## melt-quenched amorphous Sn27.1Ga6.2Te1O65.6
ML-r²SCAN+rVV10 results
remark: a learned potential made the glass
Young's modulus E: 127 GPa